LaNbAsO (space group P4/nmm, tetragonal) was studied in ML-DFT (r2SCAN), where its Fermi velocity v$_{F}$ (rms) equals 3.99 ×10⁵ m/s. Within ML-DFT (r2SCAN), CaY2Au4Pa (space group R-3m) is found to have a Fermi velocity v$_{F}$ (rms) of 3.99 ×10⁵ m/s. Within ML-DFT (r2SCAN), Ni$_{6}$RhIr (space group P$\bar{6}$m2, hexagonal) is found to have a Fermi velocity v$_{F}$ (rms) of 3.00 ×10⁵ m/s. Within ML-DFT (r2SCAN), Ba$_{3}$RuSb$_{2}$O$_{9}$ (space group P$\bar{3}$m1, trigonal) is found to have a Fermi velocity v$_{F}$ (rms) of 2.35 ×10⁵ m/s.